These calculated values have been blurred a little, so none is exact

Q: What does approximate DFT-HSE06 give for Sn(Si)–Co(i) in diamond cubic silicon (space group Fd-3m, No. 227)?
A: The binding energy (Sn(Si) (q = 0) + Co(i) (q = +1) → (Sn(Si)-Co(i)) (q = +1), positive means attraction) is -0.45 eV.